Tl3La2BiSe6 (C2/m, No. 12) by ML-r2SCAN + SOC → conduction-band spin splitting 0.0 meV
LaY3In2Fe2O12 (P1) by ML-B3LYP → predicted direct gap E_g^dir 3.97 eV